Output of a DFT surrogate for possibly hypothetical materials:

With ML-r2SCAN, we obtain for a neutral S vacancy in LuCuThS4 (P4122) (S-rich) an E_form of 3.98 eV.
With ML-r2SCAN, we obtain for a neutral O vacancy in Ba3ReAgAs3O14 (C2/c) (O-rich) an E_form of 1.89 eV.
Calculations on the point defect Va_Cu⁰ in SrZn₂Cu₁₆ (Pmc2₁, no. 26) (Cu-rich) with ML-r2SCAN yield an E_form of 0.73 eV.
With ML-r2SCAN, we obtain for the point defect Va_Gd⁰ in GdTi₃Se₂O₄ (P4mm, no. 99) (Gd-rich) an E_form of 5.24 eV.
With ML-r2SCAN, we obtain for a neutral Co vacancy in KCo4Sb12 (C2/m) (Co-rich) an E_form of 1.33 eV.
Calculations on a neutral Se vacancy in Sr2MgGeSe (P63/mmc) (Se-rich) with ML-r²SCAN+rVV10 yield an E_form of 5.14 eV.
Calculations on the point defect Va_Hf⁰ in Hf₃Ru₄Si (Pmmm, no. 47) (Hf-rich) with ML-r2SCAN yield an E_form of 3.91 eV.
With ML-r2SCAN, we obtain for a neutral O vacancy in Ag2MoO4 (Fd-3m) (O-rich) an E_form of 3.39 eV.
With ML-r2SCAN, we obtain for the point defect Va_Sr⁰ in Sr₂RuO₄ (I4/mmm, no. 139) (Sr-rich) an E_form of 5.70 eV.
Calculations on the point defect Va_S⁰ in Sc₂ZnS₄ (Pnma, no. 62) (S-rich) with ML-r2SCAN yield an E_form of 3.85 eV.
With ML-r²SCAN+rVV10, we obtain for the point defect Va_Te⁰ in Cu₃TeS (P2₁/m, no. 11) (Te-rich) an E_form of 1.40 eV.
Calculations on the point defect Va_Ag⁰ in AgAlSeS (Cmc2₁, no. 36) (Ag-rich) with ML-r²SCAN+rVV10 yield an E_form of 0.94 eV.